Properties predicted by machine learning for real and hypothetical materials (not first-principles results)

## Sc13Ti2 (C2/m), (001) surface plane
ML-r2SCAN meta-GGA results
surface energy: 1.3 J/m²

## HfGa3 contact to β-Ga2O3(100)
ML-r2SCAN meta-GGA results
interface energy: -0.3 J/m²

## Hf57H43 glass (at.%, mass density 1.778 g cm⁻³)
ML-r2SCAN+rVV10 results
remark: a learned potential made the glass
formation energy: -0.4 eV/atom

## Hf17Se83 glass (at.%)
ML-r2SCAN with HSE06's shift results
remark: a learned potential made the glass; this method failed a lab check
estimated Tauc gap: 1.6 eV

## AlTi3N5 (C2/m)
ML-r2SCAN, quasi-harmonic to first order results
mean linear thermal expansion at 300 K by r2SCAN: 9 10⁻⁶/K

## Ca4TiO5 (C2/m)
ML-r2SCAN meta-GGA results
shear modulus: 88 GPa

## Ra4Pd2HfO8 (I-4m2)
ML-HSE06 hybrid DFT results
energy of formation: -2.3 eV per atom

## TaCoRhGa (F-43m)
ML-r2SCAN meta-GGA results
bulk modulus: 224 GPa

## Sr5Cr3O12F (P21)
ML-r2SCAN+U results
shear modulus: 31 GPa

## GeAsSe (C2/m), I on Se's site
ML-DD-RSH-CAM results
remark: further charges may be stable
transition level above valence band (+1/0): 0.9 eV

## monoclinic zinc tungsten oxide, (100) surface plane, from the bulk band edges
ML-r2SCAN meta-GGA results
ionization potential: 6.9 eV

## Sr2Te2AsP (P4mm)
ML-HSE06 hybrid DFT results
estimated band gap: 0.2 eV

## cubic RuAl(100)/trigonal CaZn2As2(10-11) interface
ML-r2SCAN+rVV10 with HSE06 band edges results
remark: this method failed a lab check
electron barrier: 0.6 eV

## La4Pr2Co3Ge11 (I4/mmm)
ML-r2SCAN meta-GGA results
shear modulus: 51 GPa

## Tl2Pb(SeO4)2 (R-3m)
ML-r2SCAN meta-GGA results
electronic permittivity by r2SCAN: 3.9

## Na2MnSnO4 (P2/c)
ML-r2SCAN+U results
energy of formation: -2.0 eV per atom

## Y4TiO4S4 (C2/m)
ML-HSE06 hybrid DFT results
electronic permittivity: 5.8

## CsAsP2Se7 (C2)
ML-r2SCAN+rVV10 results
mean electron mass: 0.6 electron masses

## Mg2Zr2Pt3 (R3m), (0001) surface plane
ML-r2SCAN meta-GGA results
surface energy: 1.3 J/m²

## C49-TiSi2 contact to CdTe(110)
ML-r2SCAN meta-GGA results
interface energy: 1.0 J/m²

## YAl2Co2P3Ru14 (Cmmm)
ML-r2SCAN meta-GGA results
plasma frequency: 2.8 eV

## Pt3Si (I4/mcm), (110) surface
ML-r2SCAN meta-GGA results
surface energy: 1.7 J/m²

## GdScTe3 (R-3)
ML-r2SCAN meta-GGA results
mean electron mass: 1.7 electron masses

## BeZn8Cd7Se16 (Pnnm), Cd monovacancy (VCd)
ML-HSE06 hybrid DFT results
remark: further charges may be stable
transition level above valence band (0/-1): 0.6 eV

## BaxSr1−xZrO3 (x = 0.5)/BaSnxTi1−xO3 (x = 0.25), (001) orientation, at the in-plane lattice constant of LaAl0.5Y0.5O3
an ML model of a dielectric-dependent hybrid with spin–orbit coupling results
remark: this method failed a lab check
hole barrier from the first layer into the second: -0.5 eV

## monolayer WS2 contacted by Hf(0001)
ML-r2SCAN+rVV10 results
unrelaxed work of separation: 2.6 J/m²

## (PbO)0.538(P2O5)0.17(HfO2)0.292 glass
ML-r2SCAN+rVV10 results
remark: a learned potential made the glass
Young's modulus: 46 GPa

## PtTe2 on AlP(001)
ML-r2SCAN meta-GGA results
interface energy: 0.7 J/m²

## amorphous As27Ge30Ga13Te26Se4
ML-r2SCAN+D3 results
remark: a learned potential made the glass
estimated gap without tail states: 1.2 eV

## Zn5InGaO8 (P21/m)
ML-r2SCAN+rVV10 results
bulk modulus: 155 GPa

## MgScGaTiO6 (P2/m), (101) surface plane
ML-r2SCAN+rVV10 results
ionization potential: 6.8 eV

## In0.5625Al0.4375As/AlP on InSb0.25P0.75(001)
ML-HSE06 with spin–orbit coupling results
remark: this method failed a lab check
electron barrier from the first layer into the second: -0.1 eV